Estimated by a model fitted to DFT

According to ML-predicted r²SCAN+rVV10, tetragonal PdHg(101) grown on orthorhombic PbBr2(100) (remark: this method failed a lab check: work of separation) has a work of separation of 0.4 J/m². At the ML-predicted r²SCAN+rVV10 level, cubic Fe(110) grown on hexagonal TiSe(10-10) shows a work of separation of 2.8 J/m². According to ML-predicted r²SCAN+rVV10, F-43m ZnS(110) on Fm-3m KF(100) has a work of separation of 0.3 J/m². According to ML-predicted r²SCAN+rVV10, cubic MgAg(100) grown on orthorhombic NbB(010) has a work of separation of 3.5 J/m². At the ML-predicted r²SCAN+rVV10 level, tetragonal Nb5Si3(101) grown on cubic PdCu3(110) shows a work of separation of 3.9 J/m². At the ML-predicted r²SCAN+rVV10 level, tetragonal BaCu2O2(100) grown on tetragonal KAgO(101) shows a work of separation of 0.9 J/m². At the ML-predicted r²SCAN+rVV10 level, hexagonal MoN(10-11) grown on cubic SrHg(110) shows a work of separation of 2 J/m². At the ML-predicted r²SCAN+rVV10 level, rhombohedral trifluoride-type AlF3(10−10) covered by Au(111) (remark: this method failed a lab check: a work of adhesion's change between two substrates) shows a work of separation of 0.2 J/m². According to ML-predicted r²SCAN+rVV10, hexagonal Tc(0001) grown on cubic LaSn3(111) has a work of separation of 2.8 J/m². According to ML-predicted r²SCAN+rVV10, cubic HfN(100) grown on hexagonal Zr(0001) has a work of separation of 3.1 J/m². At the ML-predicted r²SCAN+rVV10 level, cubic SrHg(111) grown on hexagonal Mo2GaC(0001) shows a work of separation of 2.3 J/m². At the ML-predicted r²SCAN+rVV10 level, HfO2(001) (tetragonal zirconia type) covered by Pt(111) (remark: this method failed a lab check: a work of adhesion's change between two substrates) shows a work of separation of 1.3 J/m². At the ML-predicted r²SCAN+rVV10 level, P4/mmm TaRu(111) on Pm-3m BaSnO3(100) (remark: this method failed a lab check: work of separation) shows a work of separation of 3.2 J/m². According to ML-predicted r²SCAN+rVV10, tetragonal VNi3(001) grown on fcc Co(110) has a work of separation of 5 J/m². At the ML-predicted r²SCAN+rVV10 level, cubic InP(111)B grown on trigonal MgI2(0001) shows a work of separation of 0.2 J/m². According to ML-predicted r²SCAN+rVV10, bcc Nb(110) grown on orthorhombic SrCaSi(100) (remark: this method failed a lab check: work of separation) has a work of separation of 1.3 J/m². At the ML-predicted r²SCAN+rVV10 level, rhombohedral Ge4As2Te7(0001) grown on tetragonal BaMoO4(112) shows a work of separation of 0.4 J/m². At the ML-predicted r²SCAN+rVV10 level, TiO2(110) (brookite type) covered by Pd(111) (remark: this method failed a lab check: a work of adhesion's change between two substrates) shows a work of separation of 1 J/m². According to ML-predicted r²SCAN+rVV10, Pnma Ir3Si4(100) on Pm-3m CsCl(100) (remark: this method failed a lab check: work of separation) has a work of separation of 0.6 J/m². According to ML-predicted r²SCAN+rVV10, cubic ScPd3(100) grown on tetragonal Sr2ZnN2(001) (remark: this method failed a lab check: work of separation) has a work of separation of 2.2 J/m². According to ML-predicted r²SCAN+rVV10, hexagonal Mo2GaC(0001) grown on cubic Ir(100) has a work of separation of 6.6 J/m². At the ML-predicted r²SCAN+rVV10 level, α-MoGe2(101) grown on orthorhombic Pt2Ge3(100) shows a work of separation of 2.6 J/m². According to ML-predicted r²SCAN+rVV10, WC-type ZrTe(10-10) grown on monoclinic TaAs2(20-1) has a work of separation of 0.5 J/m². According to ML-predicted r²SCAN+rVV10, orthorhombic AlGaN2(100) [wurtzite (11-20)] grown on rhombohedral ZnPtF6(01-12) has a work of separation of 1.7 J/m².